Estimated by a model fitted to DFT

Crystal & System & Method & Rate-limiting migration barrier [eV] \\
\hline
ZnSe & mobile interstitial Al in the 0 charge state, zinc-blende & estimated r2SCAN & 1.03 \\